Compound, Symmetry, Theory, States at Fermi level with spin-orbit coupling [per eV per atom]
Sn₈Sc₃SrGe₈, "Cmcm, no. 63", ML-DFT (r2SCAN), 0.35